1. BaGeF6 [R-3m]: ML-HSE high-frequency dielectric constant 2.21
2. Ga10Ge36Te54 glass (at.%): ML-r2SCAN with HSE06's shift (remark: a learned potential made the glass; this method failed a lab check) estimated Tauc gap 0.48 eV